Estimated by a model fitted to DFT

According to ML-r2SCAN+rVV10, P-6m2 LiPd(10-11) on Pm-3m Fe4N(111) has a work of separation of 3.13 J/m². According to ML-r2SCAN+rVV10, Mo2N(001)/KPrO2(0001) (remark: this method failed a lab check: work of separation) has a work of separation of 0.45 J/m². At the ML-r2SCAN+rVV10 level, AgCu2PS4(010)/SrV2O6(100) shows a work of separation of 0.34 J/m². At the ML-r2SCAN+rVV10 level, Nb3Te(111)/hexagonal MoS2(0001) (remark: this method failed a lab check: work of separation) shows a work of separation of 1.32 J/m². At the ML-r2SCAN+rVV10 level, LaBi(100)/PbTe(100) (remark: this method failed a lab check: work of separation) shows a work of separation of 1.06 J/m². At the ML-r2SCAN+rVV10 level, Bi(0001)/PdSb2(111) shows a work of separation of 1.2 J/m². At the ML-r2SCAN+rVV10 level, ZrN(100)/Ho(10-11) shows a work of separation of 2.22 J/m². According to ML-r2SCAN+rVV10, AlB2-type YSi2(10-10)/ZrSi2(010) has a work of separation of 2.79 J/m².